{"formula": "Mo5Si3", "sg": "P6_3/mcm, #193", "xc": "ML-r²SCAN", "enthalpy of formation [eV per atom]": -0.32}
{"formula": "CsRb2CaCl5", "sg": "Immm, #71", "xc": "ML-r2SCAN+rVV10", "average electron effective mass [m0]": 0.49}
{"formula": "P63mc GaN(11-20) on Cc Cu2SiS3(010)", "xc": "ML-r2SCAN+rVV10 with HSE06 band edges", "valence-band edge of GaN above that of Cu2SiS3 [eV]": -1.38}
{"formula": "Tl2O3", "sg": "Pbcn, #60", "xc": "ML-r²SCAN", "ε_∞ (r2SCAN)": 9.5}
{"formula": "ZrOsP", "sg": "P-62m", "xc": "ML-GGA-PBEsol", "shear modulus μ [GPa]": 109}
{"formula": "Er/Cd2SeTe (110) interface", "xc": "ML-r2SCAN with HSE06 band edges", "remark": "this method failed a lab check; 4f levels left out", "n-type Schottky barrier height [eV]": -0.36}
{"formula": "Tm2SiO5", "sg": "R3, #146", "case": "missing O atom", "xc": "ML-r2SCAN with HSE06 band edges", "remark": "further charges may be stable; 4f levels left out", "(+/0) donor level above the valence band [eV]": 4.30}
{"formula": "Cr4GaGeSi2(011)", "sg": "Pm, #6", "xc": "ML-RPBE", "E_ad of H using RPBE [eV]": -0.27}
{"formula": "CaNb2Se4", "sg": "Pbcm", "case": "temperature: 300", "xc": "ML-r²SCAN", "direction-averaged phonon thermal conductivity of the isotopically pure crystal at 300 K from the Boltzmann transport equation with r2SCAN [W/(m K)]": 6.7}
{"formula": "CsRbAg2H4", "sg": "P1, #1", "xc": "ML-r²SCAN", "static dielectric constant ε_0": 7.7}
{"formula": "CaNb2O6 (100) on top of rhombohedral Ga2O3 (0001)", "xc": "ML-r2SCAN+rVV10 with HSE06 band edges", "valence-band edge of CaNb2O6 above that of Ga2O3 [eV]": -0.49}
{"formula": "(NH4)2(H3AsO4)(SO4)", "sg": "Pc, #7", "xc": "ML-r2SCAN+rVV10", "shear modulus μ [GPa]": 14.2}